| Compound | Symmetry | Case | Method | Remark | Result |
|---|---|---|---|---|---|
| CaSb₆Ga | P4/mmm, #123 | - | ML-r²SCAN | - | plasma frequency 5.0 eV |
| MnGe₂F₆ | P2₁/c, #14 | (010) face, from the bulk band edges | ML-r²SCAN+U | - | ionization potential 6.7 eV |
| amorphous Sc0.5Ba0.5O1.07N0.12 on monolayer WSe2 | - | - | ML-r²SCAN with hybrid band edges | a learned potential made the glass; this method failed a lab check | electron barrier 2.6 eV |
| amorphous B52Si24Ca15La9 oxide | - | - | ML-r²SCAN with HSE06's shift | a learned potential made the glass; this method failed a lab check | predicted Tauc gap 6.7 eV |